Estimated by a model fitted to DFT

We ran ML-estimated r2SCAN+rVV10 on ScPt$_3$ (100) with a Sr$_2$Nb$_5$O$_9$ (001) overlayer and found that its work of separation W$_{sep}$ is 2.62 J/m².

We ran ML-estimated r2SCAN+rVV10 on Pm-3m CoAl(110) on P42/mnm V8N(110) and found that its work of separation W$_{sep}$ is 4.09 J/m².

We ran ML-estimated r2SCAN+rVV10 on ruthenium monosilicide (100) with a molybdenum disilicide (001) overlayer (remark: this method failed a lab check: work of separation) and found that its work of separation W$_{sep}$ is 4.21 J/m².

When LaZn$_5$ (11-21) with a pentatungsten trisilicide (110) overlayer is calculated with ML-estimated r2SCAN+rVV10, the work of separation W$_{sep}$ is 3.11 J/m².

We ran ML-estimated r2SCAN+rVV10 on niobium tetratelluride (100) with a LaCu$_2$ (10-10) overlayer and found that its work of separation W$_{sep}$ is 2.06 J/m².

We ran ML-estimated r2SCAN+rVV10 on the Ga-ended Ti$_2$GaC (0001)/tantalum (110) interface (remark: this method has passed no lab check, and failed one on pairs that react) and found that its work of separation W$_{sep}$ is 4.26 J/m².

When Fddd RuAl2(111) on F-43m GaSb(110) is calculated with ML-estimated r2SCAN+rVV10, the work of separation W$_{sep}$ is 1.43 J/m².

We ran ML-estimated r2SCAN+rVV10 on zirconium monosilicide (001) with a gold (111) overlayer and found that its work of separation W$_{sep}$ is 2.74 J/m².